Compound  Space group  Functional  R(550 nm) [%]
Sc2CuGa2  C2/m  ML-DFT-r2SCAN  46.7
Ba3Co2B2N3  I4/mmm  ML-DFT-r2SCAN  34.6
RhHfPd4Al2  P-6m2  ML-DFT-r2SCAN  47.3
Ca8Mn3Ag2Bi4Sb6  R-3m  ML-r²SCAN+rVV10  42.5
Ca2ZnPtAl3Ge2  P4/mmm  ML-DFT-r2SCAN  52.9
Ac4Y2Ge3AsP2  Cmcm  ML-DFT-r2SCAN  37.2
BaY2V21Sn3Rh  Pmm2  ML-DFT-r2SCAN  56.2
Sr2SnN  Cmcm  ML-r²SCAN+rVV10  43.1
P2CoSb  P4/mmm  ML-DFT-r2SCAN  58.1
ordered BaGa0.5Al1.5  Pmm2  ML-DFT-r2SCAN  34.1
La2PtAu3Zn4  Cm  ML-DFT-r2SCAN  57.4
LaCaRh4Sb2  R-3m  ML-DFT-r2SCAN  50.1
Ba2Sr2Al6Au9  P-6m2  ML-DFT-r2SCAN  58.1
Sr3In4Fe4Ni6Pd4  P-3m1  ML-DFT-r2SCAN  54.9
NbMg3Si2  P4/mmm  ML-DFT-r2SCAN  49.9
Tb2RuB6  Pbam  ML-DFT-r2SCAN  46.9
CaHf4GePd2Rh  R-3m  ML-DFT-r2SCAN  47.4
YNbAl3Pt  R-3m  ML-DFT-r2SCAN  51.4
NiTi2N4  Cm  ML-DFT-r2SCAN  41.0
SrLaNi2Ga4  Amm2  ML-DFT-r2SCAN  49.0
HfSnAg  Cmcm  ML-DFT-r2SCAN  51.4
VZr5C6  C2/m  ML-DFT-r2SCAN  45.4
Y5Zr3  Cmmm  ML-DFT-r2SCAN  54.2
Sc2CuGa3  P63/mmc  ML-DFT-r2SCAN  50.6